Estimated by a model fitted to DFT

compound & theory & remark & ideal work of separation [J/m2] \\
\hline
Pt$_{3}$Ge(101) on WSe$_{2}$(0001) & surrogate r²SCAN+rVV10 & this method failed a lab check: work of separation & 1 \\